# Learned estimates of DFT results for materials that may not exist

ML-r2SCAN+rVV10 with HSE06 band edges run on 1L PdSe₂ in contact with Y(101̄0) (remark: this method failed a lab check) finished: electron barrier = 1.17 eV
ML-r2SCAN+rVV10 with HSE06 band edges run on monolayer SnSe2 on Ti(0001) (remark: this method failed a lab check) finished: electron barrier = 0.66 eV